{"compound": "La2PS", "space_group": "Pmmn", "system": "(101) surface", "method": "ML-r2SCAN+rVV10", "surface energy σ [J/m2]": 1.07}
{"compound": "γ-Ni", "system": "Sc at infinite dilution", "method": "ML-r2SCAN", "ΔH_sol (elemental solute reference) [eV]": -0.78}
{"compound": "YBi3Te6", "space_group": "P21/m", "system": "(10-1) surface", "method": "ML-r2SCAN+rVV10", "surface energy σ [J/m2]": 0.33}
{"compound": "amorphous SiO₂/HfO₂ interface modified by an oxide layer of 75 at.% Dy and 25 at.% Ac on a cation basis", "method": "ML-r2SCAN", "remark": "a learned potential made the glass; this method failed a lab check; the HfO2 is largely crystalline", "threshold voltage shift ΔVth [V]": -0.445}
{"compound": "Sr2MgRh3Ge4", "space_group": "P-4m2", "method": "ML-r2SCAN", "shear modulus of elasticity [GPa]": 32.6}
{"compound": "Pd4(SO4)Te", "space_group": "P213", "system": "(100) surface", "method": "ML-r2SCAN", "valence band maximum below the vacuum level [eV]": 5.55}
{"compound": "amorphous Hf81Al13Zr6 oxide", "method": "ML-r2SCAN+rVV10", "remark": "a learned potential made the glass", "dens. [g/cm³]": 8.66}
{"compound": "RhIn₂ScO₆", "space_group": "P2₁/m", "system": "(001) face", "method": "ML-r2SCAN", "valence band maximum below the vacuum level [eV]": 5.38}
{"compound": "TiRb₂F₆", "space_group": "P321", "method": "ML-r2SCAN", "ε(0)": 6.46}
{"compound": "Ru₆Ni₂Mo₃ScGe₄", "space_group": "R-3m", "method": "ML-r2SCAN", "predicted band-gap energy [eV]": 0.00}
{"compound": "ZrRhTe₄", "space_group": "P6₃/mmc", "method": "ML-PBEsol + SOC", "resistivity ρ at 300 K [uOhm cm]": 96}
{"compound": "Ta₂MgO₆", "space_group": "Pnma", "method": "ML-HSE06", "electronic part of the relative permittivity (εel)": 4.29}
{"compound": "monolayer ZrSe2 on Re(10-10)", "method": "ML-r2SCAN+rVV10", "unrelaxed interfacial cleavage energy [J/m2]": 1.93}
{"compound": "WMnSr₃NO₉", "space_group": "P-3m1", "method": "ML-HSE06", "predicted band-gap energy [eV]": 1.82}
{"compound": "VTa₂C₃", "space_group": "C2/m", "method": "ML-r2SCAN", "shear modulus of elasticity [GPa]": 223}
{"compound": "PbHfO₃/PbTi₀.₂₅Ge₀.₇₅O₃ heterostructure on a (001) SrTiO₃ substrate", "method": "an ML model of a dielectric-dependent hybrid + SOC", "remark": "this method failed a lab check", "valence band discontinuity ΔEv (positive if higher in PbHfO₃) [eV]": 0.02}